{"formula": "NbMnIr", "sg": "Imma, No. 74", "xc": "ML-r2SCAN", "Drude plasma energy ħΩ_p [eV]": 2.66}
{"formula": "Ru3Ge", "sg": "Pm-3n, No. 223", "case": "(1 0 0) surface plane", "xc": "ML-RPBE", "DFT (RPBE) adsorption energy for C* [eV]": 1.71}